Machine-learning estimates, not calculations

4H-SiC, Cl_C-W_Si pair; ML-predicted HSE06 (remark: shallow levels aren't counted); (2+/+) charge transition level above the VBM 2.06 eV
ferroelectric orthorhombic HfO2, La_Hf-Cr_i pair; ML-HSE06; pairing energy (La_Hf[-] + Cr_i[-] -> (La_Hf-Cr_i)[2-], positive = bound) 0.3 eV
monoclinic ZrO2 in P21/c, V_O-Cr_i pair; ML-predicted HSE06 (remark: shallow levels aren't counted); (-/2-) charge transition level below the CBM 0.2 eV
alpha-Al2O3 in R-3c, Sn on Al's site next to interstitial Li; surrogate HSE06 (remark: shallow levels aren't counted); (2+/0) charge transition level above the VBM 5.2 eV